Estimated by a model fitted to DFT

Within ML-r2SCAN+rVV10, Hf5Ge3(10-10) [P63/mcm] on a HfW2(100) [Fd-3m] substrate is found to have a W_sep of 4.47 J m-2. Within ML-r2SCAN+rVV10, PdAs2(111) [Pa-3] on a Pt(111) [Fm-3m] substrate is found to have a W_sep of 3.25 J m-2. Within ML-r2SCAN+rVV10, P63/mmc Co(0001) on Pnma Sn2S3(001) (remark: this method failed a lab check: work of separation) is found to have a W_sep of 1.46 J m-2. Within ML-r2SCAN+rVV10, Ag(111) on ZnWO4(010) (wolframite structure) (remark: this method failed a lab check: a work of adhesion's change between two substrates) is found to have a W_sep of 0.62 J m-2. Within ML-r2SCAN+rVV10, TaN(10-10) [P-62m] on a K2O(111) [Fm-3m] substrate (remark: this method failed a lab check: work of separation) is found to have a W_sep of 1.73 J m-2. Within ML-r2SCAN+rVV10, Ti2O(01-11) [P-3m1] on a TiAl(101) [P4/mmm] substrate is found to have a W_sep of 3.19 J m-2. Mo3Ga(110) [Pm-3n] on a Bi12GeO20(110) [I23] substrate was studied in ML-r2SCAN+rVV10 (remark: this method failed a lab check: work of separation), where its W_sep equals 2.68 J m-2. Within ML-r2SCAN+rVV10, Ti3AlC2(0001) [P63/mmc] on a CdP2(100) [Pna21] substrate (remark: this method failed a lab check: work of separation) is found to have a W_sep of 2.48 J m-2. Within ML-r2SCAN+rVV10, the GeO2(100) (rutile structure)/Pt3Sn(111) interface (remark: this method failed a lab check: a work of adhesion's change between two substrates) is found to have a W_sep of 0.54 J m-2. Within ML-r2SCAN+rVV10, Nb5Ge3(110) [I4/mcm] on an AuZn(110) [Pm-3m] substrate is found to have a W_sep of 3.18 J m-2. Sc3InN(100) [Pm-3m] on an YPo(100) [Fm-3m] substrate was studied in ML-r2SCAN+rVV10, where its W_sep equals 1.54 J m-2. Within ML-r2SCAN+rVV10, YSi2(001) [I41/amd] on a TiTe2(0001) [P-3m1] substrate is found to have a W_sep of 0.46 J m-2. La3TaO7(110) [Cmcm] on a GdNbO4(22-1) [C2/c] substrate was studied in ML-r2SCAN+rVV10, where its W_sep equals 1.7 J m-2. Within ML-r2SCAN+rVV10, Fm-3m CdF2(110) on Fm-3m NaCl(110) is found to have a W_sep of 1.03 J m-2. Co2B(211) [I4/mcm] on a Bi(0001) [R-3m] substrate was studied in ML-r2SCAN+rVV10, where its W_sep equals 1.5 J m-2. Ta2C(01-11) [P-3m1] on a Ta(111) [Im-3m] substrate was studied in ML-r2SCAN+rVV10, where its W_sep equals 4.12 J m-2. Within ML-r2SCAN+rVV10, ScAs(100) [Fm-3m] on a ZnAl2Se4(100) [I-4] substrate (remark: this method failed a lab check: work of separation) is found to have a W_sep of 0.31 J m-2. Within ML-r2SCAN+rVV10, the N-terminated TaN(10−12) (tungsten carbide structure)/Pt(111) interface (remark: this method has passed no lab check, and failed one on pairs that react) is found to have a W_sep of 2.54 J m-2. Within ML-r2SCAN+rVV10, Al(001) on Mg-ended MgB2(0001) (aluminium diboride structure) (remark: this method has passed no lab check, and failed one on pairs that react) is found to have a W_sep of 2.02 J m-2. Pt(110) [Fm-3m] on a CdGeAs2(100) [I-42d] substrate was studied in ML-r2SCAN+rVV10 (remark: this method failed a lab check: work of separation), where its W_sep equals 2.9 J m-2. TaO2(110) [P42/mnm] on a MgAl2C2(0001) [P-3m1] substrate was studied in ML-r2SCAN+rVV10 (remark: this method failed a lab check: work of separation), where its W_sep equals 1.63 J m-2. TiSi2(001) [Fddd] on an Ag(110) [Fm-3m] substrate was studied in ML-r2SCAN+rVV10, where its W_sep equals 2.24 J m-2. Within ML-r2SCAN+rVV10, TaN(10-10) [P-62m] on an InF3(0001) [R-3c] substrate (remark: this method failed a lab check: work of separation) is found to have a W_sep of 2.43 J m-2. the CaWO4(001) (scheelite structure)/CuAu(101) interface was studied in ML-r2SCAN+rVV10 (remark: this method failed a lab check: a work of adhesion's change between two substrates), where its W_sep equals 0.43 J m-2.